Surrogate-model predictions for materials that may not exist (not first-principles results):

| formula | symmetry | method | predicted minimum direct band gap [eV] |
|---|---|---|---|
| Ca5Sc4Ga3N11 | Pnma | ML-HSE06 hybrid DFT | 1.98 |
| SiF4 | Ccce, No. 68 | ML-HSE06 hybrid DFT | 9.39 |
| K3H6TeO6Cl3 | R-3c, No. 167 | ML-HSE06 hybrid DFT | 5.36 |
| GaOF | Pnma | ML-r2SCAN meta-GGA | 3.86 |
| CsKAgNbS4 | C2/c, No. 15 | ML-HSE06 hybrid DFT | 3.13 |
| Ag2Sb2SeS3 | C2, No. 5 | ML-GW (G₀W₀@r2SCAN) | 1.69 |
| NaAgZrSe3 | Pnma, No. 62 | ML-HSE06 hybrid DFT | 1.31 |
| Fr2Cr2TiSe6 | C2/m, No. 12 | ML-r2SCAN+rVV10 | 0.83 |
| Sr3BP3 | P63/m | ML-HSE06 hybrid DFT | 1.79 |
| C7H5CsGaS | C2/c, No. 15 | ML-HSE06 hybrid DFT | 4.07 |
| LuHg[BO3(OH)](OH) | P2_1/c, No. 14 | ML-HSE06 hybrid DFT | 3.80 |
| Li3GePNO8 | Pc, No. 7 | ML-r2SCAN+U | 2.91 |
| MgSnP2O7 | P-1, No. 2 | ML-HSE06 hybrid DFT | 4.65 |
| KNH2SO3 | P2_1/c, No. 14 | ML-r2SCAN meta-GGA | 6.18 |
| Sr4As2O | I-42d | ML-HSE06 hybrid DFT | 1.96 |
| NaGaPH | P63mc | ML-HSE06 hybrid DFT | 3.18 |
| YScGa2Fe4O12 | R3, No. 146 | ML-r2SCAN+U | 2.72 |
| BeSiN2 | R-3m | ML-HSE06 hybrid DFT | 6.36 |
| CsNiPdF5 | Imma, No. 74 | ML-r2SCAN+U | 1.43 |
| SrCuPdF6 | C2, No. 5 | ML-r2SCAN+U | 2.13 |
| Cs2LaV2Cl4F5 | P-1, No. 2 | ML-HSE06 hybrid DFT | 4.08 |
| ScNbO4 | P2/c, No. 13 | ML-HSE06 hybrid DFT | 5.27 |
| CsMnCrF6 | Imma, No. 74 | ML-r2SCAN+U | 2.39 |
| C28H18Sr2Ta4O16S2 | P-1, No. 2 | ML-HSE06 hybrid DFT | 3.38 |